# Values estimated by a neural network for possibly hypothetical materials

[ML-r2SCAN] amorphous Co–Fe–B (67 at.% Co, 19 at.% Fe and 14 at.% B) (remark: a learned potential made the glass): mass density = 8.3 g/cc